- Rb2Na4Co2O5 (#136): ML-hybrid DFT (HSE06) electronic part of the relative permittivity (εel) 3.06
- LiCAF (#119): ML-hybrid DFT (HSE06) electronic part of the relative permittivity (εel) 1.93
- CuIn8(PF6)7F6 (#1): ML-DFT (r2SCAN) r2SCAN electronic dielectric constant 2.39
- ZnBi3InGa4TiO15 (#5): ML-DFT (r2SCAN) electronic part of the relative permittivity (εel) 4.68
- Pb3Cu3(PO4)4 (#15): ML-hybrid DFT (HSE06) electronic part of the relative permittivity (εel) 3.46
- RbBa2HfO4F (I4/mcm): ML-DFT (r2SCAN) electronic part of the relative permittivity (εel) 3.23
- BaPt(PO4)2 (C2/m): ML-hybrid DFT (HSE06) electronic part of the relative permittivity (εel) 3.29
- BaCa2Zr2O7 (#44): ML-DFT (r2SCAN) r2SCAN electronic dielectric constant 4.10
- Ba3Dy2Ag2O5Te2 (#47): ML-r2SCAN+rVV10 and HSE06 electronic part of the relative permittivity (εel) 5.45
- CaSi2O5 (#15): ML-hybrid DFT (HSE06) electronic part of the relative permittivity (εel) 2.97
- Mg3Dy4(AsO4)6 (#2): ML-HSE06, on the structure from r2SCAN+U electronic part of the relative permittivity (εel) 3.16
- SrAg3F6 (P21/c): ML-DFT (r2SCAN) r2SCAN electronic dielectric constant 3.61
- Lu3BiZr4O14 (R-3m): ML-hybrid DFT (HSE06) electronic part of the relative permittivity (εel) 4.50
- Rb2MnTl2FeF8 (#156): ML-hybrid DFT (HSE06) electronic part of the relative permittivity (εel) 2.74
- LiSb2(PO4)3 (P21/c): ML-DFT (r2SCAN) r2SCAN electronic dielectric constant 3.11
- NH4GeBO4 (#33): ML-DFT (r2SCAN) electronic part of the relative permittivity (εel) 2.69